Estimates for ideal, clean interfaces

crystal & theory & remark & work of separation [J/m²] \\
\hline
Rb$_2$O(111) with a ZrIr$_3$(111) overlayer & surrogate r2SCAN+rVV10 & this method failed a lab check: work of separation & 0.65 \\